ZrBeBi (P-3m1) | ML-r2SCAN meta-GGA | predicted band gap 0.00 eV
Ce₂Ni₃Ge₅ (#72) | ML-r2SCAN meta-GGA | free-carrier plasma frequency 2.23 eV
CaRh₂S₄ (#148) | ML-r2SCAN+rVV10 | average lattice thermal conductivity κ_L at 300 K without isotope scattering (Boltzmann transport equation, r2SCAN) 6.2 W m-1 K-1
SiO₂(101) (P4₁2₁2) covered by TaAs₂(10-1) | ML-r2SCAN+rVV10 (remark: this method failed a lab check) | W_sep 1.45 J/m^2
KAgBi2I8O24 (R3m) | ML-G0W0 with spin-orbit coupling | predicted band gap 4.36 eV
TaIr₃ deposited on 3C-SiC(110) | ML-r2SCAN with HSE06 band edges (remark: this method failed a lab check) | n-SBH 0.76 eV
KH₄Br (#157) | ML-r2SCAN+rVV10 | m_e* 0.75 mₑ
interface of CdZnO (Cd fraction 0.125) with GaN, strained to Cd₀.₀₆₂₅Zn₀.₉₃₇₅O (0001) | ML-HSE06 with spin–orbit coupling (remark: this method failed a lab check) | valence band offset (Cd₀.₁₂₅Zn₀.₈₇₅O relative to GaN) 0.07 eV
Cu₂O(110) with a LiH(100) overlayer | ML-r2SCAN+rVV10 with HSE06 band edges | valence band offset (LiH relative to Cu₂O) -0.97 eV
Ir3Si on amorphous ZrO2 with 4.5 O/nm² between them | ML-r2SCAN meta-GGA (remark: a learned potential made the glass; this method failed a lab check) | effective workfunction Φ_eff 5.07 eV
Ir with Pd in solid solution (750 K) | ML-r2SCAN meta-GGA | segregation free energy at grain boundaries (ΔF_seg) -0.33 eV
glassy N₃₈O₄Sc₅₈ (ρ = 2.209 g/cm³) | ML-r2SCAN+rVV10 (remark: a learned potential made the glass) | energy of formation ΔE_f -1.83 eV per atom
BiRuIrTeSeS (#4), selenium vacancy (V_Se) | ML-r2SCAN+rVV10 with HSE06 band edges (remark: further charges may be stable) | (0/−) acceptor level above the valence band 0.78 eV
Ti₅Co₂CuC₅ (#123), (001) face | ML-r2SCAN meta-GGA | WF 4.52 eV
C18H20O8P2Pb (C2) | ML-HSE06 hybrid DFT | predicted band gap 4.83 eV
NaLuRuH6 (F-43m) | ML-r2SCAN meta-GGA | hole effective mass m_h* 17.5 mₑ